Surrogate-model predictions

rhombohedral Bi(0001)/hexagonal Zr5Si3(0001) stack
functional: surrogate r2SCAN+rVV10
work of interfacial separation: 2.02 J/m2

bcc Mo(110)/tetragonal MoSi2(101) stack
functional: surrogate r2SCAN+rVV10
work of interfacial separation: 4.36 J/m2

cubic ZrMo2(111)/orthorhombic Ag2GeO3(010) stack
functional: surrogate r2SCAN+rVV10
remark: this method failed a lab check: work of separation
work of interfacial separation: 4.34 J/m2

cubic La(111)/monoclinic NbAs2(001) stack
functional: surrogate r2SCAN+rVV10
work of interfacial separation: 3.79 J/m2

cubic HoTl(100)/cubic Mg3NF3(100) stack
functional: surrogate r2SCAN+rVV10
remark: this method failed a lab check: work of separation
work of interfacial separation: 1.25 J/m2

CuPd(110) on WSi2(110) (molybdenum disilicide structure)
functional: surrogate r2SCAN+rVV10
remark: this method has passed no lab check, and failed one on pairs that react
work of separation (WoS): 3.88 J/m2

Ta(110) bonded to Sr-terminated SrVO3(001)
functional: surrogate r2SCAN+rVV10
remark: this method has passed no lab check, and failed one on pairs that react
work of separation (WoS): 1.82 J/m2

Fm-3m SrSe(100) on F-43m AlP(100)
functional: surrogate r2SCAN+rVV10
work of interfacial separation: 0.79 J/m2

C15 YNi2(100)/orthorhombic SrNbO3(010) stack
functional: surrogate r2SCAN+rVV10
work of interfacial separation: 2.31 J/m2

α-Ti3SiC2(0001)/AlB2-type ThNi2(10-11) stack
functional: surrogate r2SCAN+rVV10
work of interfacial separation: 3.78 J/m2

rutile IrO2(110)/rhombohedral Ba2BiSbO6(01-12) stack
functional: surrogate r2SCAN+rVV10
remark: this method failed a lab check: work of separation
work of interfacial separation: 1.26 J/m2

Sr(001) bonded to LiYF4(112)
functional: surrogate r2SCAN+rVV10
remark: this method failed a lab check: a work of adhesion's change between two substrates
work of separation (WoS): 0.46 J/m2